Approximate values from a learned model

crystal & method & remark & electron barrier [eV] \\
\hline
monolayer InSe on graphite & ML-r2SCAN+rVV10 with HSE06 band edges & this method failed a lab check & 0.45 \\
monolayer arsenene on IrO2(110) & ML-r2SCAN+rVV10 with HSE06 band edges & this method failed a lab check & 0.66 \\
monolayer WSe2 on Ni(100) & ML-r2SCAN+rVV10 with HSE06 band edges & this method failed a lab check & 0.84 \\
single-layer PtS$_{2}$ on a PdBi$_{2}$ electrode & ML-r2SCAN+rVV10 with HSE06 band edges & this method failed a lab check & 0.61 \\
single-layer SnO on a NiSi$_{2}$(111) electrode & ML-r2SCAN+rVV10 with HSE06 band edges & this method failed a lab check & 1.65 \\
single-layer MoSSe (S side down) on a ZrSiTe electrode & ML-r2SCAN+rVV10 with HSE06 band edges & this method failed a lab check & 0.63 \\
single-layer SnSe on a Cu(110) electrode & ML-r2SCAN+rVV10 with HSE06 band edges & this method failed a lab check & 0.56 \\
single-layer WSi$_{2}$N$_{4}$ on a CoSi$_{2}$(111) electrode & ML-r2SCAN+rVV10 with HSE06 band edges & this method failed a lab check & 1.93 \\
single-layer MoSi$_{2}$N$_{4}$ on a Cr(110) electrode & ML-r2SCAN+rVV10 with HSE06 band edges & this method failed a lab check & 0.02 \\
single-layer BiOBr on a Ru(11$\bar{2}$0) electrode & ML-r2SCAN+rVV10 with HSE06 band edges & this method failed a lab check & -0.52 \\
single-layer MoSi$_{2}$N$_{4}$ on a Sc(10$\bar{1}$0) electrode & ML-r2SCAN+rVV10 with HSE06 band edges & this method failed a lab check & -0.13 \\
single-layer WSe$_{2}$ on a Ti$_{3}$C$_{2}$Cl$_{2}$ electrode & ML-r2SCAN+rVV10 with HSE06 band edges & this method failed a lab check & 1.14 \\
monolayer MoSe2 on Rh(100) & ML-r2SCAN+rVV10 with HSE06 band edges & this method failed a lab check & 0.90 \\
single-layer MoSSe (Se side down) on a VN(100) electrode & ML-r2SCAN+rVV10 with HSE06 band edges & this method failed a lab check & 0.45 \\
monolayer Bi2Se3 on Ti3C2Cl2 & ML-r2SCAN+rVV10 with HSE06 band edges & this method failed a lab check & -0.62 \\
single-layer MoSe$_{2}$ on a PdBi$_{2}$ electrode & ML-r2SCAN+rVV10 with HSE06 band edges & this method failed a lab check & 0.39 \\
single-layer TiS$_{3}$ on an Al(111) electrode & ML-r2SCAN+rVV10 with HSE06 band edges & this method failed a lab check & 0.16 \\
single-layer ZrS$_{2}$ on an In(101) electrode & ML-r2SCAN+rVV10 with HSE06 band edges & this method failed a lab check & 0.28 \\
single-layer h-BN on a Ti(10$\bar{1}$1) electrode & ML-r2SCAN+rVV10 with HSE06 band edges & this method failed a lab check & 1.94 \\
single-layer HfSe$_{2}$ on a Cu(100) electrode & ML-r2SCAN+rVV10 with HSE06 band edges & this method failed a lab check & 0.20 \\
single-layer TiS$_{3}$ on a PtTe$_{2}$ electrode & ML-r2SCAN+rVV10 with HSE06 band edges & this method failed a lab check & 0.27 \\
single-layer SnSe on an Y(0001) electrode & ML-r2SCAN+rVV10 with HSE06 band edges & this method failed a lab check & 0.71 \\
single-layer PtS$_{2}$ on an Ir(100) electrode & ML-r2SCAN+rVV10 with HSE06 band edges & this method failed a lab check & 1.27 \\
single-layer MoTe$_{2}$ on a ZrSiS electrode & ML-r2SCAN+rVV10 with HSE06 band edges & this method failed a lab check & 1.06 \\
single-layer GaTe on an Y(0001) electrode & ML-r2SCAN+rVV10 with HSE06 band edges & this method failed a lab check & 1.00 \\
single-layer GeS on a HfSiS electrode & ML-r2SCAN+rVV10 with HSE06 band edges & this method failed a lab check & 1.54 \\
single-layer MoSSe (Se side down) on a TiN(100) electrode & ML-r2SCAN+rVV10 with HSE06 band edges & this method failed a lab check & 0.26 \\
single-layer SnO on a Zn(10$\bar{1}$0) electrode & ML-r2SCAN+rVV10 with HSE06 band edges & this method failed a lab check & 1.80 \\
single-layer phosphorene on a graphite electrode & ML-r2SCAN+rVV10 with HSE06 band edges & this method failed a lab check & 0.74 \\
single-layer SnSe on a Ti$_{3}$C$_{2}$Cl$_{2}$ electrode & ML-r2SCAN+rVV10 with HSE06 band edges & this method failed a lab check & 1.31 \\
single-layer arsenene on a Bi(01$\bar{1}$2) electrode & ML-r2SCAN+rVV10 with HSE06 band edges & this method failed a lab check & 0.70 \\
single-layer WSSe (Se side down) on a NiAl(110) electrode & ML-r2SCAN+rVV10 with HSE06 band edges & this method failed a lab check & 1.08 \\